ML estimates (not calculations)

Q: What does ML-r2SCAN+rVV10 give for the rhodium (111)/molybdenum disilicide (101) (molybdenum disilicide type) interface?
A: The interface spacing is 1.73 Å.

Task: estimate the ML-r2SCAN+rVV10 result for the rhenium (0001)/potassium magnesium fluoride (110) (cubic perovskite type) interface.
Answer: interface spacing 2.19 Å

Task: estimate the ML-r2SCAN+rVV10 result for NiAl(110) on BeAl2O4(100) (olivine structure).
Answer: interface spacing 1.92 Å

Task: estimate the ML-r2SCAN+rVV10 result for the zinc (0001)/dimolybdenum nitride (100) (anti-anatase type) interface.
Answer: interface spacing 2.26 Å

Task: estimate the ML-r2SCAN+rVV10 result for the Pt₃Sn (111)/TiSi-terminated pentatitanium trisilicide (101̄1) (Mn5Si3 type) interface.
Answer: interface spacing 1.50 Å

Task: estimate the ML-r2SCAN+rVV10 result for the copper (001)/aluminum fluoride (112̄0) (rhombohedral trifluoride type) interface.
Answer: interface spacing 2.34 Å

Q: What does ML-r2SCAN+rVV10 give for the platinum (001)/carbon (0001) (graphite structure) interface?
A: The interface spacing is 3.15 Å.

Task: estimate the ML-r2SCAN+rVV10 result for the CuAu (101)/Ti-terminated Ti₂AlN (0001) (211 MAX type) interface.
Answer: interface spacing 2.17 Å